| formula | theory | remark | work of separation (WoS) [J/m²] |
|---|---|---|---|
| interface between Pd(111) and MnP-type NiGe(111) | ML-r2SCAN+rVV10 | this method failed a lab check | 3.3 |